Machine-learning estimates, not calculations

crystal & theory & remark & work of separation [J/m²] \\
\hline
Pm$\bar{3}$m ZrIr$_{3}$(110) grown on P6$_{3}$/mmc Hf(10$\bar{1}$1) & ML-r2SCAN+rVV10 & - & 6.17 \\
Pm$\bar{3}$m ScAl$_{3}$(110) grown on F$\bar{4}$3m NbFeSb(110) & ML-r2SCAN+rVV10 & this method failed a lab check: work of separation & 3.34 \\
Pm$\bar{3}$m PrHg(111) grown on Fd$\bar{3}$m ZrMo$_{2}$(111) & ML-r2SCAN+rVV10 & - & 3.61 \\
P6$_{3}$/mmc NiSb(0001) grown on P$\bar{3}$c1 Mg$_{4}$Nb$_{2}$O$_{9}$(0001) & ML-r2SCAN+rVV10 & this method failed a lab check: work of separation & 1.09 \\
Rh(001) on Ti-ended Ti2AlN(0001) (211 MAX structure) & ML-r2SCAN+rVV10 & this method has passed no lab check, and failed one on pairs that react & 6.83 \\
P63/mmc Re(0001) on P6/mmm LaZn5(0001) & ML-r2SCAN+rVV10 & - & 3.88 \\
P63/mmc K3P(10-10) on I4/mcm Ba3SiO5(110) & ML-r2SCAN+rVV10 & - & 0.89 \\
I4$_{1}$/a BaWO$_{4}$(001) grown on Pnma PrScO$_{3}$(001) & ML-r2SCAN+rVV10 & - & 1.14 \\
P63/mmc Be(0001) on F-43m ZnSe(111)B & ML-r2SCAN+rVV10 & this method failed a lab check: work of separation & 0.73 \\
I-42d CuGaSe2(110) on F-43m ZrCoBi(110) & ML-r2SCAN+rVV10 & - & 1.35 \\
P63/mmc Ta4AlC3(0001) on I41/amd Sn(100) & ML-r2SCAN+rVV10 & - & 3.01 \\
Cmcm SrSn(001) on P63/mmc Ti2AlN(0001) & ML-r2SCAN+rVV10 & - & 2.11 \\
Pm$\bar{3}$m YMg(100) grown on P$\bar{3}$m1 Er$_{2}$O$_{2}$Se(01$\bar{1}$1) & ML-r2SCAN+rVV10 & this method failed a lab check: work of separation & 1.81 \\
Im$\bar{3}$m Na(100) grown on Im$\bar{3}$m W(110) & ML-r2SCAN+rVV10 & - & 1.29 \\
Mg(0001) on NaF(001) (rock salt structure) & ML-r2SCAN+rVV10 & this method failed a lab check: a work of adhesion's change between two substrates & 0.25 \\
Pm$\bar{3}$m Ti$_{3}$AlN(110) grown on Pn$\bar{3}$m Ag$_{2}$O(110) & ML-r2SCAN+rVV10 & this method failed a lab check: work of separation & 6.13 \\
Fm$\bar{3}$m PrH$_{2}$(110) grown on P4/mbm Hf$_{3}$Ge$_{2}$(100) & ML-r2SCAN+rVV10 & - & 1.83 \\
Fm$\bar{3}$m AcH$_{2}$(111) grown on P6/mmm YGa$_{2}$(11$\bar{2}$0) & ML-r2SCAN+rVV10 & - & 1.96 \\
P6$_{3}$/m PrBr$_{3}$(10$\bar{1}$0) grown on P6$_{3}$/m Si$_{3}$N$_{4}$(10$\bar{1}$0) & ML-r2SCAN+rVV10 & - & 0.51 \\
P6$_{3}$/m Nb$_{3}$Se$_{4}$(10$\bar{1}$0) grown on Pca2$_{1}$ HfO$_{2}$(110) & ML-r2SCAN+rVV10 & this method failed a lab check: work of separation & 1.66 \\
P6$_{3}$/mmc Ti$_{2}$GaN(0001) grown on Im$\bar{3}$m Na(110) & ML-r2SCAN+rVV10 & - & 1.65 \\
P$\bar{4}$3n Ag$_{3}$PO$_{4}$(110) grown on P4/nmm BaHfN$_{2}$(001) & ML-r2SCAN+rVV10 & - & 1.54 \\
Pbam Y$_{4}$C$_{5}$(100) grown on P4/mmm FePt(101) & ML-r2SCAN+rVV10 & - & 1.87 \\
C2/c Cu$_{6}$Sn$_{5}$(100) grown on R$\bar{3}$m LaSb$_{5}$O$_{12}$(10$\bar{1}$4) & ML-r2SCAN+rVV10 & this method failed a lab check: work of separation & 1.64 \\
Fm$\bar{3}$m Pt(100) grown on Pbam Bi$_{2}$Al$_{4}$O$_{9}$(100) & ML-r2SCAN+rVV10 & this method failed a lab check: work of separation & 0.69 \\
Pmmn CuTe(001) grown on F$\bar{4}$3m YNiBi(100) & ML-r2SCAN+rVV10 & this method failed a lab check: work of separation & 0.94 \\
Fm$\bar{3}$m ThGe(100) grown on I4/mcm SrS$_{2}$(112) & ML-r2SCAN+rVV10 & this method failed a lab check: work of separation & 1.15 \\
Fm$\bar{3}$m Al(100) grown on F$\bar{4}$3m AlSb(110) & ML-r2SCAN+rVV10 & this method failed a lab check: work of separation & 0.98 \\
Fm$\bar{3}$m Xe(100) grown on P6$_{3}$mc BeO(10$\bar{1}$0) & ML-r2SCAN+rVV10 & - & 0.17 \\
Pm$\bar{3}$m CoAl(100) grown on P2$_{1}$2$_{1}$2$_{1}$ BeO$_{2}$H$_{2}$(001) & ML-r2SCAN+rVV10 & this method failed a lab check: work of separation & 1.12 \\
Pnnm FeAs$_{2}$(010) grown on Cmc2$_{1}$ Si$_{2}$N$_{2}$O(110) & ML-r2SCAN+rVV10 & - & 1.06 \\
Fm-3m HfC(100) on Fm-3m Li2O(111) & ML-r2SCAN+rVV10 & this method failed a lab check: work of separation & 0.64 \\